Output of a DFT surrogate for possibly hypothetical materials.

We ran ML-r2SCAN with HSE06 band edges on a Li dopant on a Mg site in magnesium metagermanate in Cmcm (defect formation energy minimized over growth conditions) (remark: further charges may be stable) and found that its formation energy with Fermi level in mid gap is 0.08 eV.
We ran ML-r2SCAN with HSE06 band edges on the Bi vacancy in RaBi₂O₆ in P3̄1m (defect formation energy minimized over growth conditions) (remark: further charges may be stable) and found that its formation energy with Fermi level in mid gap is 4.17 eV.
When an Al dopant on a Mg site in Bi₂MgSe₄ in R3̄m (defect formation energy minimized over growth conditions) is calculated with ML-r2SCAN+rVV10 with HSE06 band edges (remark: further charges may be stable), the formation energy with Fermi level in mid gap is 0.40 eV.
When the Ba vacancy in Ba₅MgTe₆ in C2/m (defect formation energy minimized over growth conditions) is calculated with ML-r2SCAN+rVV10 with HSE06 band edges (remark: further charges may be stable), the formation energy with Fermi level in mid gap is 0.91 eV.
We ran ML-r2SCAN+rVV10 with HSE06 band edges on a Zn-on-Hg antisite in HgZn₂Te₃ in Cmc2₁ (defect formation energy minimized over growth conditions) (remark: further charges may be stable) and found that its formation energy with Fermi level in mid gap is 0.00 eV.
When Cl in an interstitial position in AgCuInGaTe₄ in I4̄ is calculated with an ML model of the study of a defect (r2SCAN+rVV10, against HSE06's band edges) (remark: further charges may be stable), the defect's formation energy in mid-gap, under the growth that favours it is 2.06 eV.
When a Cu dopant on a Cd site in Mg₂HgCdS₄ in I4̄2m (defect formation energy minimized over growth conditions) is calculated with ML-r2SCAN with HSE06 band edges (remark: further charges may be stable), the formation energy with Fermi level in mid gap is 0.56 eV.
When a Sb dopant on a S site in Sr₆SeS₅ in C2/m (defect formation energy minimized over growth conditions) is calculated with ML-r2SCAN+rVV10 with HSE06 band edges (remark: further charges may be stable), the formation energy with Fermi level in mid gap is 1.19 eV.
When a Mn dopant on an In site in ordered In₀.₅Ga₀.₅Sb in P4̄m2 is calculated with an ML model of the study of a defect (r2SCAN+rVV10, against HSE06's band edges) (remark: further charges may be stable), the defect's formation energy in mid-gap, under the growth that favours it is 0.47 eV.
When N on S's site in MgZn3S4 in P-4m2 (in the growth that favours it most) is calculated with ML-r2SCAN with HSE06 band edges (remark: further charges may be stable), the formation energy with Fermi level in mid gap is 1.61 eV.
When Cr on Ge's site in K2GeF6 in P-3m1 (in the growth that favours it most) is calculated with ML-r2SCAN with HSE06 band edges (remark: further charges may be stable), the formation energy with Fermi level in mid gap is -0.37 eV.
When interstitial H in In4As3P in P-43m is calculated with an ML model of the study of a defect (r2SCAN+rVV10, against HSE06's band edges) (remark: further charges may be stable), the defect's formation energy in mid-gap, under the growth that favours it is 1.36 eV.
We ran ML-r2SCAN with HSE06 band edges on N on S's site in Y3CuGeS7 in P63 (in the growth that favours it most) (remark: further charges may be stable) and found that its formation energy with Fermi level in mid gap is 2.20 eV.
We ran ML-r2SCAN with HSE06 band edges on a Si dopant on an Al site in Al₇BN₈ in Cm (defect formation energy minimized over growth conditions) (remark: further charges may be stable) and found that its formation energy with Fermi level in mid gap is -0.69 eV.
When interstitial Cu in Cd2Si3Se7S in Cm is calculated with an ML model of the study of a defect (r2SCAN, against HSE06's band edges) (remark: further charges may be stable), the defect's formation energy in mid-gap, under the growth that favours it is 0.70 eV.
When a Mo dopant on a B site in boron phosphide in F4̄3m is calculated with an ML model of the study of a defect (r2SCAN, against HSE06's band edges) (remark: further charges may be stable), the defect's formation energy in mid-gap, under the growth that favours it is 4.43 eV.
We ran ML-r2SCAN with HSE06 band edges on a N dopant on an O site in aluminum molybdate in Pbcn (defect formation energy minimized over growth conditions) (remark: further charges may be stable) and found that its formation energy with Fermi level in mid gap is 3.58 eV.
When Ag in an interstitial position in BaInI₂F in P4/nmm is calculated with an ML model of the study of a defect (r2SCAN, against HSE06's band edges) (remark: further charges may be stable), the defect's formation energy in mid-gap, under the growth that favours it is 1.03 eV.
When the Tl vacancy in HfTl₃SbPbS₆ in P1 (defect formation energy minimized over growth conditions) is calculated with ML-r2SCAN+rVV10 with HSE06 band edges (remark: further charges may be stable), the formation energy with Fermi level in mid gap is -0.11 eV.
We ran ML-r2SCAN with HSE06 band edges on a N dopant on a S site in ErBiS₃ in Pnma (defect formation energy minimized over growth conditions) (remark: further charges may be stable) and found that its formation energy with Fermi level in mid gap is 2.20 eV.
We ran ML-r2SCAN with HSE06 band edges on a Ce dopant on a Li site in lithiowodginite (LiTa₃O₈) (defect formation energy minimized over growth conditions) (remark: further charges may be stable) and found that its formation energy with Fermi level in mid gap is -2.42 eV.
When the O vacancy in K₂MgSi₃O₈ in P1 (defect formation energy minimized over growth conditions) is calculated with ML-r2SCAN with HSE06 band edges (remark: further charges may be stable), the formation energy with Fermi level in mid gap is 0.97 eV.
When a Mg-on-Te antisite in ordered Mg₀.₅Cd₀.₅Te in R3m (defect formation energy minimized over growth conditions) is calculated with ML-r2SCAN with HSE06 band edges (remark: further charges may be stable), the formation energy with Fermi level in mid gap is 2.61 eV.
We ran ML-r2SCAN with HSE06 band edges on Hg on Zn's site in HgZnS2 in Pna21 (in the growth that favours it most) (remark: further charges may be stable) and found that its formation energy with Fermi level in mid gap is 0.16 eV.